Estimates, from a fitted model

ML-estimated band gap [eV]:
Lu0.24Co0.76PO4 = 2.76
Cd₀.₉₅Zn₀.₀₅Se = 1.76
K₀.₉₂MgBH₀.₀₈O₃ = 6.13
NaTi2FeO6 = 2.04
Sn₂InSb₀.₉₅Bi₀.₀₅S₅ = 1.31
As0.94P0.06RbSe2 = 1.75
GdHO₂ = 5.68
Cu₀.₇₈In₀.₄Al₀.₆Se₂ = 1.71
MgCd₃Te₄ = 1.92
monoclinic Rb₃Nb₂AsS₁₁ (space group Cc, monoclinic) = 2.04
Bi₂Te₁.₈₀₁₃Se₀.₀₅₅₇S₁.₁₄₂ = 0.31
LiSnAs = 0.55
Gd₂Al₂As₃Br₃O₉ = 3.88
Ba₂LaInTe₅ = 1.43
MgZnSe2 = 3.37
Cu₀.₉Ge₀.₁AlBr₄ = 3.72
Bi₃InFeS₇ = 0.73
RbTb₀.₀₁Ce₀.₉₉Se₂ = 2.34
Nb2SI2O11 = 3.04
KEu₂Br₅ = 3.27
Ba₂HgO₃ = 2.92
SnPI₅O₄NF = 1.78
Cu2MnSn0.3Ge0.7Se4 = 1.41
LiPr₀.₃Sm₀.₇O₂ = 5.07